ML-r2SCAN predicts that Ag3Co8Zr in P-1 has a spin polarisation at Fermi level of -52 %.
ML-r2SCAN+rVV10 and r2SCAN predicts that AsHMgO3 in Cc has a mean longitudinal polar phonon of 73.7 meV.